Approximate values from a learned model (not calculations).

- Fm-3m YH2 (110)/Pn-3m Cu2O (110) interface, fit 3: ML-r²SCAN+rVV10 (remark: this method failed a lab check) work of separation (WoS) 2.86 J m⁻²
- ScTaO4 (space group P2/c), N_O: an ML model of the study of a defect (r²SCAN, against HSE06's band edges) (remark: further charges may be stable) E_f(defect) at E_F = (E_V + E_C)/2 for the most favorable chemical potentials 1.68 eV
- amorphous SiO2/HfO2 with an oxide layer of 75% Ti and 25% Ca: ML-r2SCAN (remark: a learned potential made the glass; this method failed a lab check; the HfO2 is largely crystalline) threshold voltage shift ΔV_th -0.266 V
- Sr3Te2Se (space group P-1): ML-r²SCAN+rVV10 electron band mass 0.40 m0
- Pa-3 PtAs2 (100)/I-4m2 KGa3 (112) interface: ML-r²SCAN+rVV10 (remark: this method failed a lab check) work of separation (WoS) 1.53 J m⁻²
- Ca30Th4As6S31 (space group C2/c): ML-r2SCAN incompressibility 59 GPa
- Ra6Na2Fe9W3O28 (space group I4/mmm): ML-r²SCAN+U and HSE06 static relative permittivity 31.3
- KSF5 (space group Iba2): ML-r2SCAN electron band mass 2.9 m0
- ordered Na2.125Li0.875As0.875P0.125 (space group P-1): ML-DD-RSH-CAM with spin-orbit coupling predicted band-gap energy 1.55 eV
- amorphous Mg2Ta2S7/SiGe gate stack: ML-r²SCAN with hybrid band edges (remark: a learned potential made the glass; this method failed a lab check) conduction band offset (Mg2Ta2S7 minus SiGe) 1.09 eV
- LaAl0.25Sc0.75O3/PbSnO3 on KTaO3(001): an ML model of a dielectric-dependent hybrid + SOC (remark: this method failed a lab check) ΔE_v (LaAl0.25Sc0.75O3 relative to PbSnO3) -0.50 eV
- 1:2 ordered perovskite Ba3CoNb2O9, at T = 300 K: ML-r²SCAN+U κ_L (isotopically pure) 4.8 W/mK
- BaGa(PO4)2 (space group C2/m): ML-r2SCAN enthalpy of formation -2.47 eV/atom
- amorphous Te53Nb24Si23 oxide: ML-r²SCAN with HSE06's shift (remark: a learned potential made the glass; this method failed a lab check) predicted optical gap E_opt from Tauc extrapolation 3.74 eV
- amorphous (ZrO2)0.83(Bi2O3)0.123(Nb2O5)0.035(Ta2O5)0.012: ML-r²SCAN+rVV10 (remark: a learned potential made the glass) modulus of elasticity 110 GPa
- junction between Pb0.5Ba0.5SnO3 and PbTiO3, strained to LaAl0.75Y0.25O3 (001): an ML model of a dielectric-dependent hybrid + SOC (remark: this method failed a lab check) ΔE_c (PbTiO3 relative to Ba0.5Pb0.5SnO3) 0.11 eV
- WZr3N (space group Pmn21), (1 0 1) surface: ML-RPBE E_ad of N using RPBE -2.70 eV
- Mg2ZnOS2 (space group Cmc21), F_O, in the growth limit that most favours this defect: ML-r²SCAN with HSE06 band edges (remark: further charges may be stable) defect formation energy at mid-gap 0.11 eV
- amorphous (SiO2)0.726(In2O3)0.155(GeO2)0.083(P2O5)0.036: ML-r²SCAN+rVV10 (remark: a learned potential made the glass) ρ 3.42 g/cm³
- Y2MoB6 (space group P6/mmm): ML-r2SCAN plasma frequency 3.27 eV
- Pm-3n V3Sb (100)/P4/nmm PbBrF (001) interface: ML-r²SCAN+rVV10 (remark: this method failed a lab check) work of separation (WoS) 1.02 J m⁻²
- Cd4TlBiAs4 (space group P2/m), (2 0 -1) surface: ML-r²SCAN+rVV10 surface energy 0.52 J m⁻²
- P8H22I6N2Pd2 (space group C2/c): ML-r²SCAN+rVV10 electron band mass 1.00 m0
- NaInP2O6 (space group Fdd2): ML-r2SCAN incompressibility 42.7 GPa